# Output of a DFT surrogate for materials that may not exist (not simulated directly)

[ML-HSE06 with spin–orbit coupling] junction between In0.125Al0.0625Ga0.8125Sb and InAs on GaSb(001) (remark: this method failed a lab check): conduction-band edge of the second layer above that of the first layer = -0.88 eV